Estimates, from a fitted model

Each compound, then its ML-estimated band gap [electron volts]
InSc2S4Cl is 2.2
In4SiC4 (space group #186) is 1.4
Zr0.9Ti0.1S3 is 1.8
Cs4Hg0.3Na0.7Se4HO0.5 is 1.6
SnBi3.76As0.24S7 is 1.0
Ag2S5Ge2 is 2.6
Li6W11O36 is 3.5
Al0.33In0.67P is 2.2